Estimates, from a fitted model

# ML-estimated highest phonon frequency [cm⁻¹]; ML-estimated bulk modulus [GPa]; ML-estimated total thermal conductivity [W m⁻¹ K⁻¹]
Hg2La11O10P8Re 550 90 1.7
Fe(HO)3 3300 59 4.8
LiZnF3 550 79 3.6
Cl6Cs2Mn 350 11 0.73
NbCr4CoTe10 260 47 1.5
Sr9Tb4Sc3Rh3O24 690 140 1.8
SrSc2NiO5 790 150 3.4
CrCaS4 490 48 2.2
Sr2TlClO6 890 60 1.0
Gd2ZnMnO6 650 180 2.3
K3Cs6Ga3As2I24 230 10 0.29
HoNb6 230 140 19
Ca2O6SZn 1100 90 2.0
Rb2SbH3F2 2000 14 1.3
sulfur monoxide 950 9 4.3
SeF4 760 11 1.3